Task: estimate the ML-r²SCAN+rVV10 result for a-Si0.774C0.226:H (47 at.% H, 2.000 g/cm3) (remark: a learned potential made the glass).
Answer: energy of formation ΔE_f 0.11 eV/atom